Machine-learning estimates, not calculations

β-Ga2O3 (C2/m, No. 12), Sn_Ga-C_Ga associate; surrogate HSE06 (remark: shallow levels aren't counted); transition level below conduction band (+2/0): 0.36 eV